Neural-network predictions for possibly hypothetical materials:

Formula  Space group  Theory  Predicted bandgap energy [eV]
Fe$_{25}$Ge$_2$Mn$_{25}$N$_{16}$Pt$_6$Sr$_6$  P$\bar{1}$  ML-r2SCAN+rVV10  0.00